formula & space group & case & theory & remark & result \\
\hline
Mg5Se4Te & I4/mmm & - & ML-HSE06 & - & estimated electronic band gap 2.0 eV \\
Co2PdY5 & I4/mcm & - & ML-r2SCAN & - & estimated electronic band gap 0.0 eV \\
GaS (gallium(II) sulfide) & P63/mmc & point defect Sb_S & ML-r²SCAN+rVV10 with HSE06 band edges & further charges may be stable & trap level Et − Ev (+1/0) 0.2 eV \\
Br2H9Hf6IN2 & P-1 & - & ML-HSE06 & - & estimated electronic band gap 0.0 eV \\
Ir3B & R-3c & - & ML-r2SCAN & - & shear modulus of elasticity 75 GPa \\
InO8Ta2Y(-111) slab & P-1 & - & ML-r2SCAN & - & surface energy γ 1.0 J/m² \\
amorphous Fe48W40Ta12 oxide & - & - & ML-r²SCAN+rVV10 & a learned potential made the glass & formation energy per atom (E_form) -2.3 eV atom⁻¹ \\
CoFe2Rh(001) slab & Pmma & - & an ML model of the study of adsorption in HSE06 (starting from r²SCAN's structures) & - & HSE06 adsorption energy of CO -1.7 eV \\
amorphous Si49B47O4 at 2.690 g/cm³ & - & - & ML-r²SCAN+rVV10 & a learned potential made the glass & Young's modulus E 192 GPa \\
a-Al–Sb–Se (4 at.% Al, 4 at.% Sb and 92 at.% Se) & - & - & ML-r²SCAN+rVV10 & a learned potential made the glass & Young's modulus E 13 GPa \\
K2ThSnTe4 & P2/m & - & ML-HSE06 & - & estimated electronic band gap 1.4 eV \\
K2Dy4Cu4S9 & C2/m & - & ML-r²SCAN and HSE06 & - & static relative permittivity 13 \\
AsCaNa & P4/nmm & - & ML-r²SCAN+rVV10 & - & estimated electronic band gap 1.6 eV \\
FeNi7Rh3Si & R-3 & - & ML-r2SCAN & - & plasma energy 3.5 eV \\
Cd2Mg6S7Se & P3m1 & point defect V_S[0], S-rich limit & ML-r2SCAN & - & formation energy E_f 3.3 eV \\
a-Si-Y-B-O-N (cation ratio Si:Y:B = 63:22:15, N/(N+O) = 0.2) & - & - & ML-r2SCAN & a learned potential made the glass & static relative permittivity εr 8 \\
crystalline TaC/HfSiO4 gate stack & - & - & ML-r2SCAN & a learned potential made the glass & work of separation with slabs frozen at the interface geometry 1.3 J/m² \\
TiPdGe/Ga2AsP(110) & - & - & ML-r²SCAN with HSE06 band edges & this method failed a lab check & barrier height ΦBn 1.0 eV \\
a-Zn–O–H (65 at.% Zn, 10 at.% O and 25 at.% H, 2.515 g/cm3) & - & - & ML-r²SCAN+rVV10 & a learned potential made the glass & Young's modulus E 120 GPa \\
Na3Ge4Sb3P2S6O12 & Ibam & neutral S vacancy, S-rich & ML-r2SCAN & - & formation energy E_f 1.6 eV \\
H5O20Sc2Se5V3 & P-1 & - & ML-r2SCAN & - & shear modulus of elasticity 30 GPa \\
CuO2SZr4 & P-4m2 & - & ML-vdW-DF3-opt2 & - & estimated electronic band gap 0.0 eV \\
CdS4Y2 & Fd-3m & - & ML-r²SCAN and r²SCAN+rVV10 & - & static relative permittivity 13 \\
Ti3Nb & P42/n & (310) surface & ML-r2SCAN & - & work function φ 3.8 eV \\